Surrogate-model predictions

- I4/mcm Hf2Si(001) on P212121 Rb2S5(001): surrogate r²SCAN+rVV10 (remark: this method failed a lab check: work of separation) separation work 4.11 J m-2
- cubic ZrRu (110) with an orthorhombic IrGe (101) overlayer: surrogate r²SCAN+rVV10 separation work 4.1 J m-2
- tetragonal CdZnTe2 (001) [zincblende (100)] with a tetragonal Ti4O5 (100) overlayer: surrogate r²SCAN+rVV10 (remark: this method failed a lab check: work of separation) separation work 1.21 J m-2
- rhombohedral Zr3O (10-11) with a tetragonal HfH2 (101) overlayer: surrogate r²SCAN+rVV10 separation work 2.58 J m-2
- Ca (111) in contact with VN (001) (rock salt type): surrogate r²SCAN+rVV10 (remark: this method has passed no lab check, and failed one on pairs that react) ideal work of separation (W_sep) 1.56 J m-2
- P4/mmm FePd(001) on I-4 Cu2ZnGeTe4(001): surrogate r²SCAN+rVV10 (remark: this method failed a lab check: work of separation) separation work 2.37 J m-2
- P63/mmc Ti3SiC2(0001) on P6/mmm YbSi2(10-11): surrogate r²SCAN+rVV10 separation work 3.39 J m-2
- Im-3m Na(100) on P6222 NbGe2(0001): surrogate r²SCAN+rVV10 separation work 1.03 J m-2
- rhombohedral NaHoS2 (0001) with a fluorite-type NiSi2 (111) overlayer: surrogate r²SCAN+rVV10 (remark: this method failed a lab check: work of separation) separation work 0.4 J m-2
- cubic SiC2N4 (111) with a B2 ErMg (111) overlayer: surrogate r²SCAN+rVV10 (remark: this method failed a lab check: work of separation) separation work 2.12 J m-2
- rhombohedral MgTiO3 (01-12) with a tetragonal ZrO2 (100) overlayer: surrogate r²SCAN+rVV10 separation work 2.16 J m-2
- cubic YIr2 (100) with a tetragonal WSi2 (110) overlayer: surrogate r²SCAN+rVV10 separation work 3.93 J m-2